These notes report only estimates from a machine-learned model of what the named methods would give, not calculations or measurements. Some random noise has been added.

The value we adopt for the surrogate r²SCAN+rVV10 relaxed separation work (lower of the values for leaving the impurity on the film or on the substrate) of Ca(111) on C-terminated tungsten carbide-structured WC(0001) with Cl at a coverage of 1.14 ML trapped beneath the film (remark: this method has passed no lab check, and failed one on pairs that react) is about 3.8 J m⁻².
Surrogate r²SCAN+rVV10 work of separation (relaxed, with the impurity staying on whichever surface gives the lower energy) for the TiN(001)-on-FeB-structured TiSi(210) interface carrying Cl at 10.3 atoms per nm² (remark: this method has passed no lab check, and failed one on pairs that react): about 1.2 J m⁻².
Within surrogate r2SCAN, the relaxed work of separation (cost per unit area of detaching the film, with the impurity on the more favourable face) for Nb(110) on scheelite-structured LiYF4(101) with 1.3e15 atoms/cm² of Mg trapped beneath the film (remark: not checked against measurements) comes to 0.42 J m⁻².
At the surrogate r2SCAN level, the relaxed work of separation (impurity left on the energetically preferred surface) for the Ag(111)/TaN-terminated ε-Fe2N-structured Ta2N(11-21) interface with 6.9e14 atoms/cm² of B (remark: not checked against measurements) is about 2.5 J m⁻².
If you need the interfacial work of separation (both surfaces relaxed, impurity retained by the one that binds it more strongly) for Sn(100) on ruthenium diboride-structured RuB2(210) with 3.4e14 Ti atoms per square centimetre between them (remark: this method has passed no lab check, and failed one on pairs that react), surrogate r²SCAN+rVV10 gives 2.3 J m⁻².
Method: surrogate r2SCAN; property: relaxed work of separation; structure: the Ru(0001)/B-terminated aluminium diboride-structured ScB2(11-21) stack with an amount of B equivalent to 0.15 ML between the layers (remark: not checked against measurements); value: 4.5 J m⁻².
For reference, the surrogate r2SCAN relaxed work of separation (cost per unit area of detaching the film, with the impurity on the more favourable face) for In(101) on aluminium diboride-structured MgB2(10-11) with 3.0 H atoms per square nanometre between them (remark: not checked against measurements) is 0.87 J m⁻².
For reference, the surrogate r2SCAN work of separation after relaxation for the In(101)/aluminium diboride-structured ScB2(10-11) boundary decorated with 0.56 ML of O (remark: not checked against measurements) is about 0.8 J m⁻².
In the surrogate r²SCAN+rVV10 description of Ag(111) on HfO2(101) (tetragonal zirconia type) with 2.2e14 B atoms per square centimetre between them (remark: this method failed a lab check: a work of adhesion's change between two substrates), the separation energy per unit area (after relaxation, impurity kept on the side that minimizes the energy) is 1.1 J m⁻².
Question: For Rh(001)/spinel-structured ZnGa2O4(001) with 1.3e15 H atoms per square centimetre between film and substrate (remark: this method failed a lab check: a work of adhesion's change between two substrates), what is the relaxed interfacial work of separation in surrogate r²SCAN+rVV10? Answer: about 0.88 J m⁻².
System: a film of Ir(111) on B-type pentoxide-structured Ta2O5(110) with O impurities at 1.1e15 cm⁻² at the interface (remark: not checked against measurements); functional: surrogate r2SCAN; relaxed work of separation (impurity left on the energetically preferred surface): 0.0 J m⁻².
Note that the surrogate r²SCAN+rVV10 work of separation for a film of Zn(0001) on W-terminated tungsten carbide-structured WC(0001) with Al at 2.0 atoms per nm² at the interface (remark: this method has passed no lab check, and failed one on pairs that react) is about 2.9 J m⁻².
Using surrogate r2SCAN, we find that the relaxed work of separation for Tl(0001) deposited over 2.6 N atoms per square nanometre on MnP-structured PtSi(011) (remark: not checked against measurements) is 1.5 J m⁻².
